ML-r2SCAN meta-GGA gives the Si(100)/TiGa3 interface, with interfacial Au an interfacial energy per unit area (γ_int) of 1.00 J/m².
ML-r2SCAN meta-GGA gives the Ge(100)/ZrB2 interface an interfacial energy per unit area (γ_int) of 1.84 J/m².
ML-r2SCAN meta-GGA predicts that the ZnO(10-10)/TaNi2Ga interface has an interfacial energy per unit area (γ_int) of 0.72 J/m².
ML-r2SCAN meta-GGA gives the SiGe(100)/NbNi3 interface an interfacial energy per unit area (γ_int) of 0.34 J/m².
ML-r2SCAN meta-GGA predicts that the F-terminated diamond(100)/Ti3Au interface has an interfacial energy per unit area (γ_int) of -2.05 J/m².
ML-r2SCAN meta-GGA predicts that the Ge(111)/TiRu interface has an interfacial energy per unit area (γ_int) of 1.07 J/m².
ML-r2SCAN meta-GGA predicts that the InAs(110)/ErGa3 interface has an interfacial energy per unit area (γ_int) of 0.20 J/m².
ML-r2SCAN meta-GGA gives the GaN(000-1)/Gd3Si5 interface an interfacial energy per unit area (γ_int) of 0.36 J/m².
ML-r2SCAN meta-GGA predicts that the GaN(000-1)/MoIr interface has an interfacial energy per unit area (γ_int) of 2.08 J/m².
ML-r2SCAN meta-GGA gives HfCo2 on c-BN(001) an interfacial energy per unit area (γ_int) of 3.30 J/m².
ML-r2SCAN meta-GGA predicts that the InAlAs2(001)/ErSi interface has an interfacial energy per unit area (γ_int) of -0.24 J/m².
ML-r2SCAN meta-GGA predicts that the SiGe(100)/Nb3Ga interface has an interfacial energy per unit area (γ_int) of 0.41 J/m².
ML-r2SCAN meta-GGA predicts that HfNi2Si2 on Ga2AsP(001) has an interfacial energy per unit area (γ_int) of 1.01 J/m².
ML-r2SCAN meta-GGA predicts that the ZnS(001)/Pd2Ga interface has an interfacial energy per unit area (γ_int) of 1.21 J/m².
ML-r2SCAN meta-GGA predicts that Cu2Sb on BAs(001) has an interfacial energy per unit area (γ_int) of 0.66 J/m².
ML-r2SCAN meta-GGA gives the diamond(110)/V2C interface an interfacial energy per unit area (γ_int) of 4.05 J/m².